{"compound": "interface of PbSnO₃ with KTaₓNb₁₋ₓO₃ (x = 0.75) on a (001) KTa₀.₂₅Nb₀.₇₅O₃ substrate", "method": "an ML model of a dielectric-dependent hybrid + spin-orbit coupling", "remark": "this method failed a lab check", "electron barrier from the first layer into the second [eV]": -0.22}
{"compound": "interface of β-Al₀.₂₅In₀.₅Ga₁.₂₅O₃ with β-Al₁.₂₅In₀.₅Ga₀.₂₅O₃ on a (2̄01) β-Ga₂O₃ substrate", "method": "an ML model of a dielectric-dependent hybrid + spin-orbit coupling", "remark": "this method failed a lab check", "electron barrier from the first layer into the second [eV]": 0.67}
{"compound": "interface of BaZrₓTi₁₋ₓO₃ (x = 0.75) with Ba₀.₅Pb₀.₅Hf₀.₂₅Ti₀.₇₅O₃ on a (001) BiScO₃ substrate", "method": "an ML model of a dielectric-dependent hybrid + spin-orbit coupling", "remark": "this method failed a lab check", "electron barrier from the first layer into the second [eV]": -0.79}
{"compound": "interface of KNbO₃ with BaSnO₃ on a (001) GdScO₃ substrate", "method": "an ML model of a dielectric-dependent hybrid + spin-orbit coupling", "remark": "this method failed a lab check", "electron barrier from the first layer into the second [eV]": 0.23}
{"compound": "interface of K₀.₅Na₀.₅Ta₀.₅Nb₀.₅O₃ with PbTiO₃ on a (001) AgTaO₃ substrate", "method": "an ML model of a dielectric-dependent hybrid + spin-orbit coupling", "remark": "this method failed a lab check", "electron barrier from the first layer into the second [eV]": 0.13}
{"compound": "interface of β-AlGaO₃ with β-Al₀.₂₅In₀.₅Ga₁.₂₅O₃ on a (001) β-Al₁.₂₅Ga₀.₇₅O₃ substrate", "method": "an ML model of a dielectric-dependent hybrid + spin-orbit coupling", "remark": "this method failed a lab check", "electron barrier from the first layer into the second [eV]": -1.33}
{"compound": "interface of β-(AlₓGa₁₋ₓ)₂O₃ (x = 0.625) with β-Al₁.₅In₀.₂₅Ga₀.₂₅O₃ on a (2̄01) β-Al₁.₂₅In₀.₂₅Ga₀.₅O₃ substrate", "method": "an ML model of a dielectric-dependent hybrid + spin-orbit coupling", "remark": "this method failed a lab check", "electron barrier from the first layer into the second [eV]": -0.04}
{"compound": "interface of β-(InₓGa₁₋ₓ)₂O₃ (x = 0.125) with β-Al₀.₂₅In₀.₂₅Ga₁.₅O₃ on a (010) β-Al₁.₂₅In₀.₂₅Ga₀.₅O₃ substrate", "method": "an ML model of a dielectric-dependent hybrid + spin-orbit coupling", "remark": "this method failed a lab check", "electron barrier from the first layer into the second [eV]": 0.24}
{"compound": "K0.5Na0.5TaO3/K0.5Ag0.5TaO3 on SrTiO3(001)", "method": "an ML model of a dielectric-dependent hybrid + spin-orbit coupling", "remark": "this method failed a lab check", "electron barrier from the first layer into the second [eV]": -0.05}
{"compound": "interface of SrₓPb₁₋ₓZrO₃ (x = 0.5) with BaZrₓSn₁₋ₓO₃ (x = 0.5) on a (001) NdScO₃ substrate", "method": "an ML model of a dielectric-dependent hybrid + spin-orbit coupling", "remark": "this method failed a lab check", "electron barrier from the first layer into the second [eV]": 1.14}
{"compound": "interface of Sr₀.₅Ca₀.₅Zr₀.₇₅Sn₀.₂₅O₃ with Ba₀.₅Sr₀.₅Zr₀.₇₅Sn₀.₂₅O₃ on a (001) BaTiO₃ substrate", "method": "an ML model of a dielectric-dependent hybrid + spin-orbit coupling", "remark": "this method failed a lab check", "electron barrier from the first layer into the second [eV]": -0.28}
{"compound": "interface of CaₓPb₁₋ₓGeO₃ (x = 0.5) with CaTiO₃ on a (001) CaTiO₃ substrate", "method": "an ML model of a dielectric-dependent hybrid + spin-orbit coupling", "remark": "this method failed a lab check", "electron barrier from the first layer into the second [eV]": 1.22}